Estimates from a network trained on simulations for real and hypothetical materials

With ML-r2SCAN, we obtain for amorphous Hf42Zr35Ta12Si11 oxide (remark: a learned potential made the glass) a static dielectric constant of 18.
With ML-r2SCAN, we obtain for Hf2GaO in P6_3/mmc a bulk modulus of 161 GPa.
Calculations on I4/mmm Sr3Ti2O7(001) on Pm-3m PbTiO3(100) with ML-r²SCAN+rVV10 with HSE06 band edges yield a VBO (Sr3Ti2O7 relative to PbTiO3) of -0.9 eV.
With ML-HSE06+SOC, we obtain for In0.3125Ga0.6875As/In0.3125Al0.6875P on GaAs0.75Sb0.25(110) (remark: this method failed a lab check) a CBO (In0.3125Al0.6875P relative to In0.3125Ga0.6875As) of 0.5 eV.
With ML-r2SCAN, we obtain for W12Pt2Se11S11 in P31m an electronic contribution to the dielectric constant from r2SCAN of 13.
With ML-r2SCAN, we obtain for largely disordered Ta3Ca on amorphous zirconia (remark: a learned potential made the glass; this method failed a lab check) an effective workfunction Φ_eff of 3.5 eV.
Calculations on v_{S} migration in GeBi2S4 in R-3m (ion charge: -2, path: the easiest) with ML-r²SCAN+rVV10 on a learned potential's paths yield a migration barrier of 0.9 eV.
Calculations on NpNi3 in P6_3/mmc with ML-r2SCAN yield an estimated band gap Eg of 0.0 eV.
Calculations on hexagonal NbAu2(11-20) on top of cubic potassium oxide (110), fit 3 with ML-r²SCAN+rVV10 with HSE06 band edges (remark: this method failed a lab check) yield an n-type barrier height of 0.8 eV.
With ML-r2SCAN, we obtain for Cu9Ge in P4/n an orientation-averaged linear expansion coefficient α(300 K) of 17 10⁻⁶/K.
Calculations on a (100) slab of Ca4Hg3Sb in I4/mmm with ML-RPBE yield an adsorption energy of atomic hydrogen at the GGA-RPBE level of -0.3 eV.
With ML-r2SCAN, we obtain for amorphous Fe86Ta14 (remark: a learned potential made the glass) a formation energy per atom of 0.1 eV/atom.
With an ML model of the study of adsorption in HSE06 (starting from r²SCAN's structures), we obtain for a (111) slab of tricopper arsenide in Pm-3m a DFT-HSE06 adsorption energy of atomic sulfur of -0.7 eV.
Calculations on Na on Sr's site in SrSO4 in Pnma with ML-r²SCAN with HSE06 band edges (remark: further charges may be stable) yield a (0/1−) thermodynamic transition level above the valence band edge of 1.5 eV.
Calculations on CoSc2TiO6 in R3 with ML-HSE06 yield an estimated band gap Eg of 4.0 eV.
With ML-r2SCAN, we obtain for Hf4Mg2Zr3Pd in P1 an enthalpy of formation of -0.1 eV/atom.
Calculations on 2H delafossite silver aluminate (10-10) covered by rhombohedral GST124(0001) with ML-r²SCAN+rVV10 (remark: this method failed a lab check) yield a work of separation W_sep of 0.4 J/m^2.
Calculations on CrAlP in I4mm with ML-G0W0 with spin-orbit coupling yield an estimated band gap Eg of 0.3 eV.
With ML-r2SCAN, we obtain for crystalline Ni3Ti on amorphous Al2O3 with 2 O/nm² between them (remark: a learned potential made the glass; this method failed a lab check) an effective workfunction Φ_eff of 4.3 eV.
With ML-r²SCANh, we obtain for Li4TiTcO6 in C2 (remark: without LO-TO splitting) a highest Γ-point phonon frequency of 699 cm^-1.
Calculations on the interface of Sr0.5Ca0.5Zr0.25Ti0.75O3 with KNb0.75Ta0.25O3 on a (001) Ba0.5Pb0.5TiO3 substrate with an ML model of a dielectric-dependent hybrid+SOC (remark: this method failed a lab check) yield a CBO (KTa0.25Nb0.75O3 relative to Sr0.5Ca0.5Zr0.25Ti0.75O3) of -0.8 eV.
Calculations on the interface of InP0.625As0.375 with Al0.125Ga0.875As0.6875Sb0.3125 on a (001) InP substrate with ML-HSE06+SOC (remark: this method failed a lab check) yield a CBO (Al0.125Ga0.875As0.6875Sb0.3125 relative to InAs0.375P0.625) of 0.3 eV.
With ML-r2SCAN, we obtain for a (01-13) slab of Ca6ZrSi5Ru5 in P3_121 a surface energy σ of 1.2 J/m^2.
With ML-HSE06, we obtain for a S vacancy defect (v_{S}) in Bi2WS6 in P2/c (remark: further charges may be stable) a (1+/0) thermodynamic transition level above the valence band edge of 0.9 eV.